According to ML-r²SCAN, MgPd<sub>4</sub>Sn<sub>4</sub>As<sub>2</sub> (space group I-42m) (remark: probably metallic, and in good metals electrons carry most of the heat) has a glass limit of κ<sub>lat</sub> of 0.535 W/mK.

At the ML-r²SCAN level, Sr<sub>6</sub>Si<sub>9</sub>Pt<sub>4</sub>Au<sub>8</sub> (space group I-4m2) (remark: probably metallic, and in good metals electrons carry most of the heat) shows a glass limit of κ<sub>lat</sub> of 0.575 W/mK.

According to ML-r²SCAN, TaCrC (space group P-62m) (remark: probably metallic, and in good metals electrons carry most of the heat) has a glass limit of κ<sub>lat</sub> of 1.69 W/mK.

According to ML-r²SCAN, LaGaN (space group R-3m) (remark: probably metallic, and in good metals electrons carry most of the heat) has a glass limit of κ<sub>lat</sub> of 0.85 W/mK.

At the ML-r²SCAN level, Co<sub>3</sub>MgN (space group Pm-3m) (remark: probably metallic, and in good metals electrons carry most of the heat) shows a glass limit of κ<sub>lat</sub> of 1.71 W/mK.

At the ML-r²SCAN level, LiGaSeS (space group I2<sub>1</sub>2<sub>1</sub>2<sub>1</sub>) shows a glass limit of κ<sub>lat</sub> of 0.664 W/mK.

At the ML-r²SCAN level, ZrVCo (space group Imma) (remark: probably metallic, and in good metals electrons carry most of the heat) shows a glass limit of κ<sub>lat</sub> of 1.04 W/mK.

At the ML-r²SCAN level, Fe<sub>2</sub>AlW<sub>3</sub> (space group P4/mmm) (remark: probably metallic, and in good metals electrons carry most of the heat) shows a glass limit of κ<sub>lat</sub> of 1.01 W/mK.

According to ML-r²SCAN, SrLaAgHg<sub>4</sub>F<sub>16</sub> (space group P2/c) has a glass limit of κ<sub>lat</sub> of 0.598 W/mK.

According to ML-r²SCAN, Ca<sub>6</sub>La<sub>2</sub>ScIn<sub>3</sub> (space group P2<sub>1</sub>/m) (remark: probably metallic, and in good metals electrons carry most of the heat) has a glass limit of κ<sub>lat</sub> of 0.455 W/mK.

According to ML-r2SCAN+rVV10, Cd2BeTe3 (space group P21/c) has a glass limit of κ<sub>lat</sub> of 0.394 W/mK.

According to ML-r²SCAN, Sc<sub>4</sub>NiAu<sub>2</sub>Zn (space group R-3m) (remark: probably metallic, and in good metals electrons carry most of the heat) has a glass limit of κ<sub>lat</sub> of 0.726 W/mK.